Surrogate-model predictions for real and hypothetical materials

We ran ML-r2SCAN meta-GGA on C7H7NO2 (space group P21) and found that its ion-clamped dielectric constant (r²SCAN) is 2.9. We ran ML-r2SCAN and r2SCAN+rVV10 on Bi3SbSe3 (space group P21/m) and found that its high-frequency dielectric constant is 31. We ran ML-r2SCAN meta-GGA on FrRbS (space group R-3m) and found that its ion-clamped dielectric constant (r²SCAN) is 3.5. When ScGa7As2Te6 (space group C2) is calculated with ML-r2SCAN meta-GGA, the ion-clamped dielectric constant (r²SCAN) is 10.